{"compound": "(0 0 1)-oriented intermetallic Li₇MgIn₄Ga₈ surface", "space_group": "P4mm, tetragonal", "method": "an ML model of the study of adsorption in HSE06 (starting from r²SCAN+rVV10's structures)", "energy of adsorption of CO from the Heyd–Scuseria–Ernzerhof (HSE06) functional [eV]": -0.3}
{"compound": "(2 1 1)-oriented Fe₅Ni₁₀B₆SbAs₂ surface", "space_group": "I4/mcm, tetragonal", "method": "ML-RPBE", "DFT-RPBE adsorption energy E_ads of O [eV]": -0.2}
{"compound": "(0 0 1)-oriented intermetallic Ti₄RhPt₃ surface", "space_group": "Pm, monoclinic", "method": "ML-RPBE", "DFT-RPBE adsorption energy E_ads of N [eV]": -1.1}
{"compound": "gallium aluminum phosphide (Ga₇AlP₈)", "space_group": "F4̄3m, cubic", "system": "(1 1 0) facet", "method": "an ML model of the study of adsorption in HSE06 (starting from r²SCAN+rVV10's structures)", "oxygen adsorption energy calculated with the HSE06 hybrid functional [eV]": 0.5}